# Predictions of a model fitted to DFT for known or invented materials

formula & symmetry & theory & result \\
\hline
BiAlSCl4 & I-4 & ML-r²SCAN+rVV10 & electron mass (along c) 5.1 m_e \\
Mg-Os-Ga compound Mg$_{2}$OsGa & P6$_{3}$/mmc, No. 194 & ML-r2SCAN & mean sound speed 2.86 km/s \\